Properties predicted by machine learning.

Q: What does ML-r²SCAN give for Sc4PdPt3 (P4/mmm)?
A: The DOS at the Fermi level is 0.555 per eV per atom.